| formula | method | remark | static dielectric constant |
|---|---|---|---|
| amorphous silicon titanium oxynitride (Si0.93Ti0.07O0.348N1.101) | ML-DFT-r2SCAN | a learned potential made the glass | 8 |
| amorphous Se0.82Ga0.12Sn0.03Te0.03 | ML-DFT-r2SCAN | a learned potential made the glass | 12 |
| amorphous B0.57Ga0.43Ox | ML-DFT-r2SCAN | a learned potential made the glass | 6.6 |
| amorphous S0.4Se0.28As0.22Ge0.1 | ML-DFT-r2SCAN | a learned potential made the glass | 8 |
| amorphous Ge28P13Ga34Te25 | ML-DFT-r2SCAN | a learned potential made the glass | 20 |
| amorphous Sr64Si18Sc18 oxide | ML-DFT-r2SCAN | a learned potential made the glass | 13 |
| amorphous Al0.54Ta0.2Ti0.2Nb0.06O1.86 | ML-DFT-r2SCAN | a learned potential made the glass | 14 |
| amorphous Sb0.5Se0.29Ge0.21 | ML-DFT-r2SCAN | a learned potential made the glass | 33 |
| amorphous Hf0.69Si0.28Ti0.03Ox | ML-DFT-r2SCAN | a learned potential made the glass | 13 |
| amorphous B0.38Si0.38Ti0.24O1.81 | ML-DFT-r2SCAN | a learned potential made the glass | 5.7 |
| amorphous La0.59Si0.26Hf0.15O1.71 | ML-DFT-r2SCAN | a learned potential made the glass | 19 |
| amorphous In0.52La0.3Si0.18O1.59 | ML-DFT-r2SCAN | a learned potential made the glass | 17 |
| amorphous Si0.92As0.08 | ML-DFT-r2SCAN | a learned potential made the glass | 14 |
| amorphous Sn76Ga14Co10 oxide | ML-DFT-r2SCAN | a learned potential made the glass | 14 |
| amorphous As32Zn13Te55 | ML-DFT-r2SCAN | a learned potential made the glass | 23 |
| amorphous Si0.54B0.33Al0.13O1.77 | ML-DFT-r2SCAN | a learned potential made the glass | 3.9 |
| amorphous Sb69In31 oxide | ML-DFT-r2SCAN | a learned potential made the glass | 15 |
| amorphous Si0.77Ge0.14Ca0.09Ox | ML-DFT-r2SCAN | a learned potential made the glass | 4.9 |
| a-La0.7Zr0.23Bi0.07Ox | ML-DFT-r2SCAN | a learned potential made the glass | 26 |
| amorphous ScYOx (Sc:Y = 82:18) | ML-DFT-r2SCAN | a learned potential made the glass | 20 |
| amorphous Bi0.52Ta0.21Pb0.14Ga0.13O1.64 | ML-DFT-r2SCAN | a learned potential made the glass | 24 |
| amorphous Nb0.45Y0.4B0.15O1.95 | ML-DFT-r2SCAN | a learned potential made the glass | 19 |
| amorphous silicon bismuth barium oxynitride (Si0.79Bi0.13Ba0.08O1.087N0.512) | ML-DFT-r2SCAN | a learned potential made the glass | 8 |
| amorphous Pb0.8Hf0.2Ox | ML-DFT-r2SCAN | a learned potential made the glass | 20 |
| amorphous hafnium barium oxynitride (Hf0.84Ba0.16O1.079N0.508) | ML-DFT-r2SCAN | a learned potential made the glass | 20 |
| amorphous Mo62Y38 oxide | ML-DFT-r2SCAN | a learned potential made the glass | 15 |
| amorphous Al0.81Sn0.19Ox | ML-DFT-r2SCAN | a learned potential made the glass | 10 |
| amorphous B46Al35Zr19 oxide | ML-DFT-r2SCAN | a learned potential made the glass | 8 |
| amorphous Se0.61P0.39 | ML-DFT-r2SCAN | a learned potential made the glass | 10 |
| amorphous Hf55Al45 oxynitride with 20% N | ML-DFT-r2SCAN | a learned potential made the glass | 16 |
| amorphous Se0.57Ge0.36Te0.07 | ML-DFT-r2SCAN | a learned potential made the glass | 11 |
| amorphous Nb0.61Sn0.39O2.3 | ML-DFT-r2SCAN | a learned potential made the glass | 18 |